| formula | symmetry | method | result |
|---|---|---|---|
| Na2Ba4O5 | P-1 | ML-r²SCAN+rVV10 | density 5.27 g/cm³ |
| MnRhAl<sub>2</sub> | I4/mmm, no. 139 | ML-PBEsol | Young's modulus 224 GPa |